ML estimates for known or invented materials (not first-principles results).

We ran ML-r2SCAN with HSE06 band edges on Hf on the Sc site (Hf<sub>Sc</sub>) in monoclinic LuMgScHfO<sub>6</sub> (P2<sub>1</sub>, monoclinic) (growth conditions giving the lowest defect formation energy) (remark: further charges may be stable) and found that its defect formation energy with E<sub>F</sub> halfway between the VBM and CBM is -1.44 eV.

We ran ML-r2SCAN+rVV10 on rhombohedral LiPaCl<sub>6</sub> (R-3m, rhombohedral) and found that its estimated bandgap energy is 2.65 eV.

When the LiF (100)/AgLaOS (001) heterointerface is calculated with ML-r2SCAN+rVV10 with HSE06 band edges, the valence band offset (LiF relative to AgLaOS) is -5.21 eV.

When the Ge/GaAsP (37.5% P) heterojunction, (001) orientation, at the in-plane lattice constant of In<sub>0.0625</sub>Ga<sub>0.9375</sub>P is calculated with ML-HSE06+SOC (remark: this method failed a lab check), the conduction band offset (GaAs<sub>0.625</sub>P<sub>0.375</sub> relative to Ge) is 0.24 eV.

We ran ML-r2SCAN meta-GGA on monoclinic BaAuOF (P2<sub>1</sub>/m, monoclinic) and found that its m<sub>e</sub>* is 0.78 m_0.

We ran ML-r2SCAN meta-GGA on a neutral As vacancy defect (Vac<sub>As</sub>) in tetragonal NiRhAs (P4/nmm, tetragonal) (As-rich conditions) and found that its energy of formation is 3.27 eV.

We ran ML-r2SCAN, quasi-harmonic to first order on NbWCrMn (Pmm2) and found that its mean linear thermal expansion coefficient at 300 K from r2SCAN is 5.9 10⁻⁶/K.

We ran ML-r2SCAN meta-GGA on monoclinic W<sub>18</sub>O<sub>49</sub> (P2/m, monoclinic) and found that its modulus of rigidity (G) is 93 GPa.

We ran ML-HSE06 hybrid DFT on triclinic HfZrBe<sub>4</sub>F<sub>16</sub> (P-1, triclinic) and found that its estimated bandgap energy is 8.59 eV.

We ran ML-r2SCAN meta-GGA on rhombohedral La<sub>2</sub>Zn<sub>4</sub>In<sub>3</sub>Ag<sub>3</sub>Au<sub>8</sub> (R-3m, rhombohedral) and found that its plasma frequency is 4.58 eV.

When melt-quenched amorphous Al<sub>30.9</sub>B<sub>4.2</sub>P<sub>3.5</sub>O<sub>61.4</sub> is calculated with ML-r2SCAN meta-GGA (remark: a learned potential made the glass), the static dielectric constant is 7.28.

We ran ML-r2SCAN+rVV10 on melt-quenched amorphous Hf<sub>12</sub>Te<sub>10.3</sub>Al<sub>6.5</sub>Sn<sub>5.5</sub>O<sub>65.6</sub> (remark: a learned potential made the glass) and found that its formation energy per atom (E<sub>form</sub>) is -2.54 eV atom⁻¹.

When a neutral Ca vacancy in CaAu2In (Fm-3m) (Ca-rich) is calculated with ML-r2SCAN meta-GGA, the energy of formation is 2.30 eV.

When tetragonal Ti<sub>8</sub>CN<sub>4</sub> (P-4m2, tetragonal) is calculated with ML-r2SCAN meta-GGA, the plasma frequency is 2.98 eV.

We ran ML-r2SCAN and r2SCAN+rVV10 on monoclinic Sn<sub>4</sub>TeO<sub>3</sub> (Pm, monoclinic) and found that its high-frequency dielectric constant ε<sub>∞</sub> is 10.4.

When amorphous Al62La27Zr11 oxide is calculated with ML-r2SCAN+rVV10 (remark: a learned potential made the glass), the density ρ is 4.47 g cm⁻³.